1. HoIrS3 in R-3, (2-1-16) surface, from the bulk band edges: ML-HSE06 hybrid DFT (remark: 4f levels left out) ionization energy 5.72 eV
2. Cd2SnN4 in Pnma, #62, (101) slab, from the bulk band edges: ML-r2SCAN+rVV10 ionization energy 4.62 eV